Surrogate-model predictions

Crystal, Theory, Remark, Work of separation [J/m²]
ThOS(001) [P4/nmm] on a BaCu2O2(001) [I4_1/amd] substrate, ML-predicted r2SCAN+rVV10, -, 1.1
TlF(001) [Pbcm] on a NiCl2(0001) [R-3m] substrate, ML-predicted r2SCAN+rVV10, -, 0.29
Cu(111) [Fm-3m] on a Pr2O3(0001) [P-3m1] substrate, ML-predicted r2SCAN+rVV10, this method failed a lab check: work of separation, 1.15
AuSn4(001) [Ccce] on a NaYS2(0001) [R-3m] substrate, ML-predicted r2SCAN+rVV10, this method failed a lab check: work of separation, 0.44
LaTe(100) [Fm-3m] on a ZnIn2Te4(100) [I-4] substrate, ML-predicted r2SCAN+rVV10, this method failed a lab check: work of separation, 0.87
AuSn(10-10) [P6_3/mmc] on a MgGeAs2(001) [I-42d] substrate, ML-predicted r2SCAN+rVV10, this method failed a lab check: work of separation, 1.29
P-3m1 Ta2C(0001) on Pnma BaI2(100), ML-predicted r2SCAN+rVV10, this method failed a lab check: work of separation, 0.89
HfMo2(111) [Fd-3m] on a PtTe(0001) [R-3m] substrate, ML-predicted r2SCAN+rVV10, -, 2.57
LaPd3(110) [Pm-3m] on a BiInO3(010) [Pna2_1] substrate, ML-predicted r2SCAN+rVV10, this method failed a lab check: work of separation, 2.26
W(110) [Im-3m] on a Pt2Ge(11-21) [P-62m] substrate, ML-predicted r2SCAN+rVV10, -, 4.4
C(100) [Fd-3m] on a RbLaO2(10-14) [R-3m] substrate, ML-predicted r2SCAN+rVV10, -, 1.15
RbNdO2(0001) [R-3m] on a B6As(0001) [R-3m] substrate, ML-predicted r2SCAN+rVV10, -, 0.62
Fd-3m MgAl2O4(110) on Pnma LaRhO3(001), ML-predicted r2SCAN+rVV10, -, 2.94
NiSb(0001) [P6_3/mmc] on a TlI(010) [Cmcm] substrate, ML-predicted r2SCAN+rVV10, this method failed a lab check: work of separation, 1.17
TiO2(112) [I4_1/amd] on a Bi2GeO5(110) [Cmc2_1] substrate, ML-predicted r2SCAN+rVV10, -, 0.64
SiGe(110) [F-43m] on a ScF3(110) [Pm-3m] substrate, ML-predicted r2SCAN+rVV10, -, 0.99
P213 PtAl(110) on P63/mmc NiSb(0001), ML-predicted r2SCAN+rVV10, -, 3.1
MoSe2(0001) [P6_3/mmc] on a NaInS2(10-11) [R-3m] substrate, ML-predicted r2SCAN+rVV10, -, 0.29
Hf2Te(001) [C2/m] on a Cu3Au(100) [Pm-3m] substrate, ML-predicted r2SCAN+rVV10, -, 1.88
MgNb2O6(100) [Pbcn] on a Ge2ON2(100) [Cmc2_1] substrate, ML-predicted r2SCAN+rVV10, -, 1.62
film of Cd(0001) on C54-structured TiSi2(001), ML-predicted r2SCAN+rVV10, "this method has passed no lab check, and failed one on pairs that react", 1.57
P42/n Hf3Ge(100) on P4/nmm SrTiN2(001), ML-predicted r2SCAN+rVV10, this method failed a lab check: work of separation, 2.12
P-3m1 PtSe2(0001) on R-3 BaSnF6(01-12), ML-predicted r2SCAN+rVV10, this method failed a lab check: work of separation, 0.22
YAg(110) [Pm-3m] on a MgF2(110) [P4_2/mnm] substrate, ML-predicted r2SCAN+rVV10, this method failed a lab check: work of separation, 0.93